Estimated by a model fitted to DFT

Pd (001) on B-terminated VB2 (0001) by ML-estimated r²SCAN+rVV10 (remark: this method has passed no lab check, and failed one on pairs that react) → work of separation 4.35 J/m²
orthorhombic Mo2C (101) on top of cubic Ni (100) by ML-estimated r²SCAN+rVV10 → work of separation 4.26 J/m²